amorphous Y0.6Mg0.4O1.3 on GaN by ML-r²SCAN with hybrid band edges (remark: a learned potential made the glass; this method failed a lab check) → CBO (Y₀.₆Mg₀.₄O₁.₃ minus GaN) 1.26 eV
Imm2 Cu2SnTe3(010) on C2221 Y3TaO7(110) by ML-r²SCAN+rVV10 with HSE06 band edges (remark: this method failed a lab check) → barrier height ΦBn 1.66 eV
FeAl2LaO6 (Pmma) by ML-r²SCAN+U+rVV10 → shear modulus 126 GPa
Nb₇Cu₁₃PO₃₃ (#2) by ML-r²SCAN and HSE06 → high-frequency dielectric constant ε∞ 4.82
(SiO₂)₀.₆₅₁(Al₂O₃)₀.₁₈₃(CaO)₀.₁₆₆ glass by ML-r²SCAN+rVV10 (remark: a learned potential made the glass) → E 78 GPa
Si₉As₅₆Se₁₉S₁₆ glass (at.%) by an ML model of a learned potential → specific mass 3.73 g/cm3
amorphous SiO2/HfO2 with an oxide layer of 75% Gd and 25% Ca by ML-r²SCAN (remark: a learned potential made the glass; this method failed a lab check; the HfO2 is largely crystalline) → threshold voltage shift -0.592 V
LaTiB₂AsO₈ (#160) by ML-r²SCAN → valence-band hole effective mass 3.7 m_0